Estimated by a model fitted to DFT

FeAl3Si2(110)/titanium disilicide (010) (Fddd) by ML-predicted r2SCAN+rVV10 → work per unit area to separate the interface into two free surfaces 2.7 J/m^2
interface between bismuth(0001) and Si-terminated FeSi-structured cobalt monosilicide (111) by ML-predicted r2SCAN+rVV10 (remark: this method has passed no lab check, and failed one on pairs that react) → reversible work per unit area to separate the interface into two free surfaces 1.4 J/m^2
Fm-3m NbN(100) on Im-3m Ir3Ge7(100) by ML-predicted r2SCAN+rVV10 → work per unit area to separate the interface into two free surfaces 1.9 J/m^2
Y3TaO7(100)/germanium monosulfide (001) by ML-predicted r2SCAN+rVV10 → work per unit area to separate the interface into two free surfaces 1.2 J/m^2
I4/mcm Ta2B(101) on Fm-3m LuS(100) by ML-predicted r2SCAN+rVV10 → work per unit area to separate the interface into two free surfaces 2.9 J/m^2
nickel arsenide (10-11)/copper monotelluride (001) by ML-predicted r2SCAN+rVV10 → work per unit area to separate the interface into two free surfaces 0.9 J/m^2
tungsten monoboride (001)/neodymium monotelluride (100) by ML-predicted r2SCAN+rVV10 → work per unit area to separate the interface into two free surfaces 2 J/m^2
P63/mmc Nb2AlC(10-10) on Im-3m Fe(110) by ML-predicted r2SCAN+rVV10 → work per unit area to separate the interface into two free surfaces 2.7 J/m^2
cadmium fluoride (110)/tricalcium tungstate (001) by ML-predicted r2SCAN+rVV10 → work per unit area to separate the interface into two free surfaces 1.5 J/m^2
titanium silicon carbide (0001)/NbGa3(001) by ML-predicted r2SCAN+rVV10 → work per unit area to separate the interface into two free surfaces 4.2 J/m^2
P-62m Pd2Si(0001) on P63mc GaN(0001)B by ML-predicted r2SCAN+rVV10 (remark: this method failed a lab check: work of separation) → work per unit area to separate the interface into two free surfaces 2.5 J/m^2
germanium monosulfide (001)/cesium bromide (110) by ML-predicted r2SCAN+rVV10 → work per unit area to separate the interface into two free surfaces 0.2 J/m^2
xenon tetrafluoride (10-2)/barium oxide (100) by ML-predicted r2SCAN+rVV10 → work per unit area to separate the interface into two free surfaces 1 J/m^2
P63/mmc Ta2GaC(0001) on Pm-3m ScRh3(110) by ML-predicted r2SCAN+rVV10 → work per unit area to separate the interface into two free surfaces 5.7 J/m^2
NbAu2(11-20)/PdCu3(100) by ML-predicted r2SCAN+rVV10 → work per unit area to separate the interface into two free surfaces 3.8 J/m^2
cubic niobium nitride (100)/nickel antimonide (10-11) by ML-predicted r2SCAN+rVV10 → work per unit area to separate the interface into two free surfaces 2.1 J/m^2
interface between Pt3Sn(111) and Ti-terminated 211 MAX-structured titanium tin carbide (0001) by ML-predicted r2SCAN+rVV10 (remark: this method has passed no lab check, and failed one on pairs that react) → reversible work per unit area to separate the interface into two free surfaces 4.9 J/m^2
V3B2(201)/Co2FeAl(100) by ML-predicted r2SCAN+rVV10 → work per unit area to separate the interface into two free surfaces 4.8 J/m^2
YbPd(111)/hexagonal cadmium selenide (10-10) by ML-predicted r2SCAN+rVV10 (remark: this method failed a lab check: work of separation) → work per unit area to separate the interface into two free surfaces 1.8 J/m^2
Pnnm NiSb2(101) on I-4 ZnIn2Te4(100) by ML-predicted r2SCAN+rVV10 (remark: this method failed a lab check: work of separation) → work per unit area to separate the interface into two free surfaces 0.6 J/m^2
LaZn(100)/PbTi3O7(100) by ML-predicted r2SCAN+rVV10 (remark: this method failed a lab check: work of separation) → work per unit area to separate the interface into two free surfaces 2.4 J/m^2
LaCu2(10-11)/AuSn(10-10) by ML-predicted r2SCAN+rVV10 → work per unit area to separate the interface into two free surfaces 2.2 J/m^2
NdRhO3(001)/potassium tantalate (110) by ML-predicted r2SCAN+rVV10 → work per unit area to separate the interface into two free surfaces 2.6 J/m^2
TmTl(110)/ruthenium diantimonide (110) by ML-predicted r2SCAN+rVV10 (remark: this method failed a lab check: work of separation) → work per unit area to separate the interface into two free surfaces 1.8 J/m^2